Output of a DFT surrogate for possibly hypothetical materials:

| Crystal | Space group | Case | Theory | Remark | Transition level above valence band (0/-1) [eV] |
|---|---|---|---|---|---|
| Cu2HgAl2S5 | #8 | V_Cu | ML-r2SCAN with HSE06 band edges | further charges may be stable | 0.09 |
| AgAl3P2Se2 | #115 | P_Se | ML-HSE06 | further charges may be stable | 1.00 |
| ScN | Fm-3m | O on N's site | ML-r2SCAN with HSE06 band edges | further charges may be stable | 1.38 |
| Nd10S19 | #86 | Mg_Nd | ML-r2SCAN+rVV10 with HSE06 band edges | further charges may be stable; 4f levels left out | 0.24 |
| Hf3SnO8 | #3 | Ga_Hf | ML-HSE06 | further charges may be stable | 0.97 |
| olivine-type Mg2SiSe4 | - | Si_Se | ML-HSE06 | further charges may be stable | 1.99 |
| RbI3 | Pnma | interstitial H | ML-r2SCAN+rVV10 with HSE06 band edges | further charges may be stable | 1.29 |
| LuVO4 | #63 | Vac_V | ML-r2SCAN with HSE06 band edges | further charges may be stable | 2.75 |
| InSb | F-43m | V on In's site | ML-r2SCAN+rVV10 with HSE06 band edges | further charges may be stable | 0.48 |
| Zr2ON2 | #139 | V_O | ML-HSE06 | further charges may be stable | 2.99 |
| matlockite-type NdOCl | - | F_O | ML-r2SCAN with HSE06 band edges | further charges may be stable; 4f levels left out | 5.97 |
| YScO3 | #73 | Zn_Y | ML-HSE06 | further charges may be stable | 0.95 |